Estimated by a model fitted to DFT

* monoclinic ZrO2, 1NN complex of Ge at a site normally held by Zr with the B-on-Zr substitution: estimated HSE06 energy lowering upon pairing, B_Zr(+1) + Ge_Zr(+1) → B_Zr–Ge_Zr(+2) 0.73 eV
* monoclinic HfO2, single F interstitial next to Te occupying one O site: estimated HSE06 complex binding energy with E_F at the host's own trapped hole's level 0.6 eV
* monoclinic Ga2O3, 1NN complex of In on the Ga sublattice with substitutional La on the Ga site: estimated HSE06 binding energy when E_F lies at mid-gap -0.01 eV
* HfZrO4 (Pc), Cd on Hf's site next to Mg on Hf's site, an ordered alloy: surrogate HSE06 binding energy (Fermi level at the host's own trapped hole's level) 0.87 eV